Co(0001) on CaTiO3(001) (orthorhombic perovskite structure) by ML-r2SCAN+rVV10 with HSE06 band edges -> electron barrier 0.19 eV
Be(0001) on BaO-ended BaZrO3(001) (cubic perovskite structure) by ML-r2SCAN+rVV10 with HSE06 band edges -> electron barrier 2.28 eV